Estimates, from a fitted model

# ML-estimated E_g [electron-volts]; ML-estimated thermal conductivity [W/(m K)]; ML-estimated enthalpy of formation [eV/at.]; ML-estimated T_m [K]
LaEu3WO9: 3.04, 2.33, -3.3, 2126
Pb3SrNb2O9: 3.33, 1.13, -2.3, 1437
As0.2P0.8S3Tl (Immm): 2.37, 0.67, -0.39, 744
Sn0.05Pb0.95Se0.937S0.059: 0.19, 1.21, -0.49, 1270
Tl2AsS3: 1.86, 0.56, -0.29, 641
Gd6Ti3Ga4Ni5O26: 2.81, 1.99, -2.8, 1858
tellurium(II) bromide: 1.91, 0.97, -0.32, 495
Cs4Be3O5: 4.42, 1.44, -2.3, 1225
GaN0.9999C0.0001: 3.37, 181, -0.75, 2458
KAgS: 1.87, 1.07, -0.79, 1075
Rb7Al4Ge9: 1.02, 1.15, -0.30, 921
Pt(IO3)2: 2.01, 3.49, -0.44, 819
Au0.99Cr0.01I3 (No. 14): 0.95, 0.66, -0.07, 504
ZrS0.21Se1.79: 1.07, 3.98, -1.5, 1537
Tl2Ge2(SO4)3: 4.98, 1.97, -1.5, 903
Ge2H6O: 5.69, 3.86, -0.22, 282
Ag2EuSnS4 (No. 121): 1.86, 0.70, -0.9, 1174
Pd0.4Cl0.6Se2: 1.42, 1.93, -0.24, 610
ordered CaSe0.5S0.5: 4.13, 8.9, -2.4, 2397
Ga2Hg3Cl8: 3.77, 0.500, -1.1, 467
La3Fe3Cu3P8S27: 1.76, 1.57, -0.8, 1114
Na15AlAg3As6P: 1.26, 0.96, -0.51, 1034
Cd3Ag2Te4O12: 3.52, 1.04, -1.1, 990
RhOF (No. 166): 1.81, 11.3, -1.3, 1406
LaBeAlS4: 3.70, 1.57, -1.7, 1592
Ca9B2C3.6Ga0.4Cl8: 1.98, 1.84, -1.6, 1280
K2YSi4HO11 (No. 11): 7.01, 1.70, -3.0, 1309
Sc(CuS)3: 1.14, 1.46, -1.0, 1389
Y0.2Al0.8N: 4.48, 5.2, -1.6, 2256
Nb6PN3O25: 3.32, 2.10, -2.0, 1046
K2RuO3 (No. 11): 0.73, 2.39, -1.5, 1158
GaAs0.03Sb0.97: 0.66, 17.8, -0.22, 961